Machine-learned estimates follow: all values approximate what the named method would give, and none is a calculation or measurement. Some random noise has been added.

Going by surrogate r2SCAN+rVV10, the relaxed interfacial work of separation for the Ni(111)/rutile-type RuO2(110) junction incorporating 10.2 atoms of C per square nanometre (remark: this method has passed no lab check, and failed one on pairs that react) should be 2.3 J/m2.
Modelling Ni(111)/NiGe(210) (MnP structure) with C at 11.0 atoms per nm² between film and substrate (remark: not checked against measurements) with surrogate r2SCAN, one finds that the relaxed interfacial work of separation is 1.29 J/m².
Going by surrogate r2SCAN, the work of separation after relaxation for an overlayer of Pt(111) on O-ended PtCoO2(0001) (delafossite structure) with 1.0e15 atoms/cm² of B at the buried interface (remark: not checked against measurements) should be about 4.0 J/m2.
Based on surrogate r2SCAN, the separation energy per unit area (after relaxation, impurity kept on the side that minimizes the energy) for the Bi(0001)/V-ended VB2(0001) (aluminium diboride structure) boundary decorated with 1.86 ML of O (remark: not checked against measurements) is estimated at about 0.20 J/m².
According to surrogate r2SCAN, the relaxed film-substrate work of separation for Rh(111) on fluorite-type ThO2(111) with a sheet density of 5.5e14 F atoms per cm² where the two meet (remark: not checked against measurements) equals 1.21 J/m².
For the relaxed separation work for Na2O(111) (antifluorite structure) covered first with 1.9e14 O atoms per square centimetre and then with Cr(110) (remark: this method failed a lab check: a work of adhesion's change between two substrates), the surrogate r2SCAN+rVV10 value is about 0.6 J/m2.
With exchange and correlation described by surrogate r2SCAN+rVV10, the relaxed separation work for an overlayer of Rh(001) on anti-rutile-type Ti2N(111) with N at a dose of 8.6e14 cm^-2 at the buried interface (remark: this method has passed no lab check, and failed one on pairs that react) is 2.5 J/m².
What does surrogate r2SCAN+rVV10 give for the relaxed work of separation of an overlayer of Ru(0001) on β-silicon nitride-type Si3N4(10-10) with N at 3/4 monolayer coverage at the buried interface (remark: this method failed its lab check)? about 2.29 J/m2.
Based on surrogate r2SCAN, the relaxed work of separation (cost per unit area of detaching the film, with the impurity on the more favourable face) for the interface between TiN(001) and Ti-ended aluminium diboride-type TiB2(0001) containing 9.5 atoms of C per square nanometre (remark: not checked against measurements) is estimated at 1.71 J/m².
Note on Pd(001) in contact with baddeleyite-type HfO2(111) across an interface containing P at 10.3 atoms per nm² (remark: not checked against measurements): work of separation after relaxation with surrogate r2SCAN is 0.1 J/m².
